Surrogate-model predictions (not first-principles results):

crystal & symmetry & system & method & remark & result \\
\hline
Zr5TiC6 & P-3m1 & - & ML-r2SCAN & - & bulk modulus 233 GPa \\
non-crystalline Hf$_{26.6}$Si$_{8.4}$O$_{55.3}$N$_{9.8}$ & - & - & ML-r2SCAN & a learned potential made the glass & static dielectric constant 16.0 \\
TcNbP$_2$(1 0 1) surface & Pnma, no. 62 & - & ML-r2SCAN & - & work function 4.63 eV \\
Nb12Al3C8 & P63/mcm & neutral Al vacancy, Al-rich & ML-r2SCAN & - & formation energy 2.72 eV \\
Rb2Ti4H3F21 & P-1 & (-121) surface & ML-r2SCAN & - & surface energy 0.13 J/m² \\
amorphous SiO$_2$/HfO$_2$ gate stack with 75% Sr–25% Nb oxide dipole layer & - & - & ML-r2SCAN & a learned potential made the glass; this method failed a lab check; the HfO2 is largely crystalline & threshold shift -0.963 V \\
NbLaNaKO$_5$ & P4/nmm, no. 129 & Cl$_{\mathrm{O}}$ center, under the most favorable growth conditions for the defect & ML-r2SCAN with HSE06 band edges & further charges may be stable & formation energy with Fermi level in mid gap 0.68 eV \\
Cu (001) in contact with MoSi-terminated Mo$_3$Si (001) & - & - & ML-r2SCAN+rVV10 & this method failed a lab check & work of separation 3.51 J/m² \\